formula; symmetry; system; method; remark; result
NaLi2AsS4; I-42m, no. 121; F in an interstitial position; an ML model of the study of a defect (r2SCAN+rVV10, against HSE06's band edges); further charges may be stable; defect's formation energy in mid-gap, under the growth that favours it 1.58 eV
TeSe; P1, no. 1; F dopant on a Se site, at the allowed chemical potentials that minimize its formation energy; ML-r2SCAN+rVV10 with HSE06 band edges; further charges may be stable; formation energy with Fermi level in mid gap 1.11 eV
Hf8ZrSi7O32; P63/mmc, no. 194; H in an interstitial position, at the allowed chemical potentials that minimize its formation energy; ML-r2SCAN with HSE06 band edges; further charges may be stable; formation energy with Fermi level in mid gap 1.00 eV
BaTiF6; R-3m; Y on Ba's site, in the growth that favours it most; ML-r2SCAN with HSE06 band edges; further charges may be stable; formation energy with Fermi level in mid gap -0.52 eV
Sr2Pb3SnSe6; C2/m, no. 12; Li in an interstitial position; an ML model of the study of a defect (r2SCAN, against HSE06's band edges); further charges may be stable; defect's formation energy in mid-gap, under the growth that favours it 0.60 eV
Mg2Ti3O8; P63mc, no. 186; Ni dopant on a Mg site, at the allowed chemical potentials that minimize its formation energy; ML-r2SCAN with HSE06 band edges; further charges may be stable; formation energy with Fermi level in mid gap -0.11 eV
CdGeSbP; Cc, no. 9; P vacancy, at the allowed chemical potentials that minimize its formation energy; ML-r2SCAN+rVV10 with HSE06 band edges; further charges may be stable; formation energy with Fermi level in mid gap 1.44 eV
Na2Ba4O5; R-3m, no. 166; O vacancy, at the allowed chemical potentials that minimize its formation energy; ML-r2SCAN with HSE06 band edges; further charges may be stable; formation energy with Fermi level in mid gap -0.79 eV
Li2MgN2H2; Pbcn, no. 60; H self-interstitial, at the allowed chemical potentials that minimize its formation energy; ML-r2SCAN with HSE06 band edges; further charges may be stable; formation energy with Fermi level in mid gap 0.91 eV
C9H6O8Pb2; P-1, no. 2; O vacancy, at the allowed chemical potentials that minimize its formation energy; ML-r2SCAN with HSE06 band edges; further charges may be stable; formation energy with Fermi level in mid gap 1.76 eV
Ba6NiZr(BO3)6; R-3, no. 148; Al dopant on a Zr site, at the allowed chemical potentials that minimize its formation energy; ML-r2SCAN with HSE06 band edges; further charges may be stable; formation energy with Fermi level in mid gap -0.95 eV
Ga4Sn3H14C23O13; P-1, no. 2; Sn vacancy, at the allowed chemical potentials that minimize its formation energy; ML-r2SCAN with HSE06 band edges; further charges may be stable; formation energy with Fermi level in mid gap 2.68 eV